ML-r²SCAN+U+rVV10 predicts that MnFe3F10 [P1] has a CBM effective mass of 22.8 m0. ML-r²SCAN+U predicts that Ti3O(PO4)3 [P21/m] has an E_f of -2.89 eV atom⁻¹. ML-r²SCAN+rVV10 gives Rh(111) on LaGaO3(010) (orthorhombic perovskite structure) (remark: this method failed a lab check) a work of separation of 2.22 J/m^2. ML-r2SCAN meta-GGA predicts that PoO₂ [Pbca, orthorhombic] has a shear modulus of 39.3 GPa. ML-r²SCAN+U predicts that Pb2Ac2O7 [Fd-3m] has an effective hole mass of 2.08 m0. ML-r²SCAN+rVV10 gives InGe2Sb [I-42d] an estimated band gap Eg of 0.00 eV. ML-r2SCAN meta-GGA predicts that (Al₂O₃)₀.₄₂₁(MgO)₀.₄₀₆(La₂O₃)₀.₀₈₃(SiO₂)₀.₀₉ glass (remark: a learned potential made the glass) has a formation energy of -3.13 eV atom⁻¹. ML-r2SCAN meta-GGA gives a film of AlCa on a-SiO₂ (remark: a learned potential made the glass; this method failed a lab check) a WF_eff of 2.97 eV. ML-r²SCAN+rVV10 with HSE06 band edges predicts that GaSe(0001) [P6̄m2] on a cubic NaH(100) substrate has a valence-band offset (GaSe minus NaH) of -0.32 eV. ML-r2SCAN meta-GGA gives the (001) surface of MnNi2PdPt [P21/m] a surface energy of 1.83 J/m^2. ML-r2SCAN meta-GGA gives Cu2HfI6 [C2/m] (at 300 K) a κL (isotopically pure) of 0.61 W m⁻¹ K⁻¹. ML-r²SCAN+rVV10 gives double-layer GeAs₂S₆ (remark: this method failed a lab check) a work of separation of 0.262 J/m^2. ML-r2SCAN meta-GGA predicts that crystalline W3CdC4 on amorphous ZrO2 (remark: a learned potential made the glass; this method failed a lab check) has a WF_eff of 4.18 eV. ML-r²SCAN with HSE06 band edges gives a sulfur monovacancy in paracostibite (CoSbS) (at the allowed chemical potentials that minimize its formation energy) (remark: further charges may be stable) a formation energy with the Fermi level at midgap of 1.98 eV. ML-r²SCAN+rVV10 with HSE06 band edges predicts that rhombohedral Bi₂Se₃(0001) on a cubic GaAs(111)A substrate, coincidence cell 2 has a valence-band offset (Bi₂Se₃ minus GaAs) of -0.95 eV. ML-r²SCAN with HSE06 band edges predicts that interstitial Ga in InGaP2 [P-4m2] (remark: further charges may be stable) has a (0/1+) level relative to the valence band maximum of 1.79 eV. ML-HSE06 + SOC gives InAlSb (81.25% In)/AlSb on a (001) InSb substrate (remark: this method failed a lab check) a valence-band offset (In₀.₈₁₂₅Al₀.₁₈₇₅Sb minus AlSb) of 0.13 eV. ML-r²SCAN with HSE06 band edges gives Cu vacancy in Cu2ZnSnTe3S [Cm] (in the growth that favours it most) (remark: further charges may be stable) a formation energy with the Fermi level at midgap of 0.18 eV. ML-r²SCAN with HSE06 band edges gives an oxygen self-interstitial in AgYO₂ [Pna2₁, orthorhombic] (remark: further charges may be stable) a (0/1+) level relative to the valence band maximum of 0.59 eV. ML-r²SCAN+rVV10 with HSE06 band edges predicts that rhombohedral NaHF₂(112̄0) with a cubic Ag(100) overlayer (remark: this method failed a lab check) has an n-type Schottky barrier height of 3.32 eV. ML-HSE06 hybrid DFT gives SrRb₂S₂(0001) [P3̄m1, trigonal] (from the bulk band edges) an ionization potential of 2.65 eV. ML-HSE06 hybrid DFT predicts that nitrogen incorporated on the oxygen sublattice in NaTcO₄ [I4₁/a, tetragonal] (remark: further charges may be stable) has a (1-/0) level relative to the valence band maximum of 2.81 eV. ML-r²SCAN+rVV10 with HSE06 band edges predicts that sodium incorporated on the mercury sublattice in AgHgInTe₃ [Cm, monoclinic] (at the allowed chemical potentials that minimize its formation energy) (remark: further charges may be stable) has a formation energy with the Fermi level at midgap of 0.54 eV. ML-r2SCAN meta-GGA predicts that Mg7Os7Rh2WO34 [P-1] (at 300 K) has a κL (isotopically pure) of 6.3 W m⁻¹ K⁻¹. ML-r²SCAN+D3 predicts that Sc₁₄Ge₁₈Te₆₈ glass (remark: a learned potential made the glass) has a formation energy of -0.16 eV atom⁻¹. ML-r2SCAN meta-GGA gives Li₈CrGe₃O₁₁ [P4̄m2, tetragonal] an electronic part of the relative permittivity (εel) of 3.09. ML-r2SCAN meta-GGA gives Rb₃NaCr₂O₈ [P3̄m1, trigonal] a CBM effective mass of 7.3 m0. ML-r²SCAN+rVV10 gives a film of hexagonal LiPd(101̄0) on orthorhombic Ag₂BaSnSe₄(100) (remark: this method failed a lab check) a work of separation of 1.51 J/m^2. ML-r²SCAN+rVV10 predicts that double-layer HfTeS (remark: this method failed a lab check) has a work of separation of 0.278 J/m^2. ML-r²SCAN+rVV10 predicts that a film of cubic NiO(100) on cubic LaMg₃(100) (remark: this method failed a lab check) has a work of separation of 2.11 J/m^2. ML-r²SCAN+rVV10 with HSE06 band edges gives lithium incorporated on the cadmium sublattice in Cu₂CdGeTeSe₃ [Cm, monoclinic] (at the allowed chemical potentials that minimize its formation energy) (remark: further charges may be stable) a formation energy with the Fermi level at midgap of 0.16 eV. ML-r²SCAN+rVV10 predicts that C₄H₁₀CdN₆OSe₂ [P2/c, monoclinic] has a CBM effective mass of 2.21 m0.